All results below come from a machine-learned surrogate that estimates what the named method would give; none is a calculation or measurement. Some random noise has been added.

Checked the surrogate r2SCAN interfacial segregation energy for a single copper interstitial at the buried interface of Au (fcc)-covered Si (111) (remark: an idealized interface) and got -1.23 eV.
If surrogate r2SCAN is used for phosphorus on the Ge sublattice at the boundary between Ge (100) and a film of amorphous TiZrO4 (remark: an idealized interface; a learned potential made the glass), the resulting dopant segregation energy (positive if the dopant prefers the semiconductor interior to every interface site) is -1.1 eV.
If you need the minimum segregation energy (interface minus semiconductor interior, at the most favourable site) for the Sb_Si substitutional defect at the interface of ScGe on Si (100) (remark: an idealized interface), surrogate r2SCAN gives -1.17 eV.
Note that the surrogate r2SCAN interfacial segregation energy (energy at the preferred interface site, taking the semiconductor interior as zero) for interstitial manganese at the interface that Si (110) forms with HfRu (remark: an idealized interface) is about -2.9 eV.
Surrogate r2SCAN puts the interface segregation energy (lowest-energy interface site minus semiconductor bulk site) for the CaSi/Ge (100) heterointerface hosting the P_Ge substitutional defect (remark: an idealized interface) at about -0.9 eV.
Next is an interface between TaAl3 (relaxed from COD 4312726) and Si (100) containing an extra ruthenium atom between lattice sites (remark: an idealized interface), where surrogate r2SCAN puts the segregation energy (minimum dopant energy over interface sites minus its energy within the semiconductor) at about -2.2 eV.
For antimony substituting for Si sitting between the MgGa2 film and the Si (111) surface (remark: an idealized interface), the interfacial segregation energy (energy at the preferred interface site, taking the semiconductor interior as zero) expected from surrogate r2SCAN is -1.2 eV.
For a single palladium interstitial at the boundary between Si (100) and a film of Sn (white tin) (remark: an idealized interface), surrogate r2SCAN gives the interface segregation energy (referenced to the dopant inside the semiconductor, negative if the best interface site attracts it) as -1.47 eV.
Using surrogate r2SCAN, we find that the energy of segregation (dopant at the optimal interface site minus dopant in the semiconductor) for LaGe on SiGe (100) with an interstitial aluminum atom at the interface (remark: an idealized interface) is -3.12 eV.
